- MgCd2Te3 [Cmc21], (110) surface, from the bulk band edges: ML-HSE06 ionisation energy 6.0 eV
- In<sub>2</sub>TeSe<sub>2</sub>S<sub>2</sub> [C2/c], (10-1)-oriented surface, from the bulk band edges: ML-r2SCAN+rVV10 ionisation energy 5.8 eV
- YZnON [Pmc2<sub>1</sub>], (010)-oriented surface, from the bulk band edges: ML-HSE06 ionisation energy 5.4 eV
- BaTe [Pm-3m], (321) surface, from the bulk band edges: ML-r2SCAN+rVV10 ionisation energy 4.0 eV
- Fe<sub>2</sub>Ca<sub>3</sub>O<sub>8</sub> [C2/m], (110)-oriented surface, from the bulk band edges: ML-HSE06 ionisation energy 5.3 eV
- PrYO<sub>3</sub> [Pna2<sub>1</sub>], (100)-oriented surface, from the bulk band edges: ML-r²SCAN (remark: 4f levels left out) ionisation energy 5.7 eV
- YLa<sub>3</sub>O<sub>6</sub> [R-3], (10-11)-oriented surface, from the bulk band edges: ML-r²SCAN ionisation energy 4.6 eV
- Al<sub>2</sub>FeSe<sub>4</sub> [I-4], (001)-oriented surface, from the bulk band edges: ML-r²SCAN ionisation energy 6.2 eV
- TiSn<sub>3</sub>O<sub>8</sub> [P-1], (1-20)-oriented surface, from the bulk band edges: ML-HSE06 ionisation energy 8.9 eV
- C<sub>12</sub>H<sub>11</sub>Br<sub>2</sub>NO<sub>2</sub> [P-1], (001)-oriented surface, from the bulk band edges: ML-HSE06 ionisation energy 6.0 eV
- Ag<sub>2</sub>Y<sub>2</sub>CaO<sub>5</sub> [P2<sub>1</sub>/m], (001)-oriented surface, from the bulk band edges: ML-HSE06 ionisation energy 4.9 eV
- MoSrO<sub>4</sub> [I4<sub>1</sub>/amd], (114)-oriented surface, from the bulk band edges: ML-r²SCAN ionisation energy 7.8 eV
- W<sub>2</sub>Mg<sub>3</sub>O<sub>9</sub> [C2/c], (10-2)-oriented surface, from the bulk band edges: ML-HSE06 ionisation energy 8.6 eV
- In2MgS4 [C2/m], (110) surface, from the bulk band edges: ML-HSE06 ionisation energy 6.8 eV
- La2O3 [Cmc21], (100) surface, from the bulk band edges: ML-r²SCAN ionisation energy 4.2 eV
- MoSrOF<sub>4</sub> [Pbcm], (010)-oriented surface, from the bulk band edges: ML-r2SCAN+U ionisation energy 5.3 eV